Surrogate-model predictions

| formula | theory | remark | work of separation [J/m²] |
|---|---|---|---|
| Al4C3(0001) on top of cubic PbTiO3(100) | ML-estimated r2SCAN+rVV10 | - | 1.6 |
| C2/m Hf2Te(100) on Fm-3m ScSe(100) | ML-estimated r2SCAN+rVV10 | - | 1.1 |
| Mo(110) on Zr-ended ZrB2(0001) (aluminium diboride structure) | ML-estimated r2SCAN+rVV10 | this method has passed no lab check, and failed one on pairs that react | 4.7 |
| Ga(010) deposited on BN(0001) (layered boron nitride type) | ML-estimated r2SCAN+rVV10 | this method failed its lab check | 0.3 |